Surrogate-model predictions

Nb3Pt(100) on BaGeF6(10-10) | estimated r²SCAN+rVV10 (remark: this method failed a lab check: work of separation) | W_sep: 1.2 J/m2